1. AlZr/amorphous Al$_{2}$O$_{3}$ interface: ML-r2SCAN (remark: a learned potential made the glass) unrelaxed work of separation 2.1 J/m²